Machine-learning estimates, not calculations

chalcopyrite-type CuPN$_{2}$ (101) on tetragonal Cu$_{2}$HgSiTe$_{4}$ (110) was studied in ML-r2SCAN+rVV10, where its work of separation equals 1.04 J/m².
monoclinic Lu$_{2}$WO$_{6}$ (101) on orthorhombic MgSiN$_{2}$ (010) was studied in ML-r2SCAN+rVV10, where its work of separation equals 2.07 J/m².
cubic Ir (111) on CsCl-type ErMg (110) was studied in ML-r2SCAN+rVV10, where its work of separation equals 4.43 J/m².
Within ML-r2SCAN+rVV10, hexagonal Nb$_{3}$Se$_{4}$ (11$\bar{2}$0) on hexagonal Tc (10$\bar{1}$0) is found to have a work of separation of 1.97 J/m².
Within ML-r2SCAN+rVV10, hexagonal Ti$_{2}$AlC (0001) on tetragonal Cu$_{2}$WS$_{4}$ (001) (remark: this method failed a lab check: work of separation) is found to have a work of separation of 2.69 J/m².
P63/mmc Co(0001) on I4/mmm WSi2(110) was studied in ML-r2SCAN+rVV10, where its work of separation equals 4.43 J/m².
Within ML-r2SCAN+rVV10, cubic LuMg (100) on rhombohedral Ga$_{2}$O$_{3}$ (01$\bar{1}$2) (remark: this method failed a lab check: work of separation) is found to have a work of separation of 3.73 J/m².
the CuZn (110)/tetragonal zirconia-structured ZrO$_{2}$ (101) interface was studied in ML-r2SCAN+rVV10 (remark: this method failed a lab check: a work of adhesion's change between two substrates), where its work of separation equals 0.73 J/m².
Within ML-r2SCAN+rVV10, rhombohedral Pt$_{3}$Te$_{4}$ (0001) on cubic PtAl (100) is found to have a work of separation of 1.21 J/m².
Within ML-r2SCAN+rVV10, P-6m2 LiPd(10-11) on C2/c Cu6Sn5(001) is found to have a work of separation of 2.22 J/m².
Within ML-r2SCAN+rVV10, I4/mcm Hf2Si(001) on Fm-3m Rh(100) is found to have a work of separation of 5.58 J/m².
Within ML-r2SCAN+rVV10, Pm-3m FeNi3(111) on Fd-3m Fe3O4(100) is found to have a work of separation of 2.11 J/m².
orthorhombic Pd$_{3}$Te$_{2}$ (110) on hexagonal TlInS$_{2}$ (0001) was studied in ML-r2SCAN+rVV10 (remark: this method failed a lab check: work of separation), where its work of separation equals 0.83 J/m².
Within ML-r2SCAN+rVV10, α-NdB$_{3}$O$_{6}$ (10$\bar{1}$) on t-HfO$_{2}$ (001) is found to have a work of separation of 1.4 J/m².
P4/mbm V3B2(100) on Pm-3n Nb3Ge(111) was studied in ML-r2SCAN+rVV10, where its work of separation equals 4.95 J/m².
Fm-3m Ir(100) on I4/m Ta4N5(100) was studied in ML-r2SCAN+rVV10, where its work of separation equals 4.28 J/m².
cubic OsSi (110) on orthorhombic MgSiN$_{2}$ (100) was studied in ML-r2SCAN+rVV10, where its work of separation equals 2.94 J/m².
rutile-type IrO$_{2}$ (100) on cubic CoGa (111) was studied in ML-r2SCAN+rVV10, where its work of separation equals 3.16 J/m².
Within ML-r2SCAN+rVV10, hexagonal close-packed Lu (0001) on hexagonal WN (10$\bar{1}$2) is found to have a work of separation of 3.95 J/m².
Within ML-r2SCAN+rVV10, tetragonal HfH$_{2}$ (101) on tetragonal Sr$_{2}$TiO$_{4}$ (001) (remark: this method failed a lab check: work of separation) is found to have a work of separation of 0.97 J/m².
Within ML-r2SCAN+rVV10, Fm-3m CoSi2(110) on Fm-3m Pt(110) is found to have a work of separation of 4.62 J/m².
orthorhombic NbB (001) on hexagonal Cd (10$\bar{1}$0) was studied in ML-r2SCAN+rVV10, where its work of separation equals 2.31 J/m².
orthorhombic ZrGe$_{2}$ (010) on α-CaF$_{2}$ (110) was studied in ML-r2SCAN+rVV10 (remark: this method failed a lab check: work of separation), where its work of separation equals 0.94 J/m².
Within ML-r2SCAN+rVV10, hexagonal TaSi$_{2}$ (10$\bar{1}$0) on rhombohedral KLaTe$_{2}$ (10$\bar{1}$4) (remark: this method failed a lab check: work of separation) is found to have a work of separation of 1.17 J/m².
the AgMg (110)/ZnF$_{2}$ (110) interface was studied in ML-r2SCAN+rVV10 (remark: this method failed a lab check: a work of adhesion's change between two substrates), where its work of separation equals 1.05 J/m².
Within ML-r2SCAN+rVV10, tetragonal InPS$_{4}$ (100) on cubic InP (100) is found to have a work of separation of 1.25 J/m².
tetragonal Hf$_{3}$Te$_{2}$ (001) on orthorhombic Ca$_{2}$Ga$_{2}$O$_{5}$ (110) was studied in ML-r2SCAN+rVV10 (remark: this method failed a lab check: work of separation), where its work of separation equals 0.51 J/m².
Within ML-r2SCAN+rVV10, rhombohedral AlF$_{3}$ (01$\bar{1}$2) on orthorhombic antiperovskite Ba$_{3}$GeO (010) is found to have a work of separation of 1.05 J/m².
tetragonal Ta$_{2}$Ni (211) on WC-type ZrTe (11$\bar{2}$0) was studied in ML-r2SCAN+rVV10, where its work of separation equals 2.87 J/m².
Within ML-r2SCAN+rVV10, orthorhombic Sr$_{2}$Si (001) on orthorhombic MgGeN$_{2}$ (010) is found to have a work of separation of 1.51 J/m².
NaCl-type TbAs (100) on TiSi$_{2}$ (010) [Fddd] was studied in ML-r2SCAN+rVV10, where its work of separation equals 1.36 J/m².
I4/mmm Ba4Sb2O(001) on P63mc GaN(10-10) was studied in ML-r2SCAN+rVV10, where its work of separation equals 1.5 J/m².